Compound	Space group	Method	Remark	Result
SrCdGe	Pnma	ML-r2SCAN+rVV10	-	shear modulus 34 GPa
MnCo4Al6	I-42m	ML-GGA-PBEsol	-	electrical resistivity at 300 K 46 micro-ohm cm
Sr$_{4}$Zr$_{3}$O$_{10}$	I4/mmm	ML-DD-RSH-CAM with spin-orbit coupling	-	predicted energy band gap 6.3 eV
CaLa$_{3}$Ta$_{2}$AlO$_{7}$	I-4m2	ML-r²SCAN	-	shear modulus 76 GPa
Pd$_{2}$As/N-terminated diamond(001) contact	-	ML-r2SCAN with HSE06 band edges	this method failed a lab check	n-type Schottky barrier height 3.3 eV
a-Ni–Co–B (61 at.% Ni, 26 at.% Co and 13 at.% B)	-	ML-r²SCAN	a learned potential made the glass	gravimetric density 8.6 g/cm^3
AlV$_{24}$GaSb$_{6}$	R3m	ML-GGA-PBEsol	-	electrical resistivity at 300 K 198 micro-ohm cm
orthorhombic calcium titanate (010)/cubic silicon(110), lattice match 3	-	ML-r2SCAN+rVV10 with HSE06 band edges	-	band offset VBM(CaTiO$_{3}$) − VBM(Si) -3.0 eV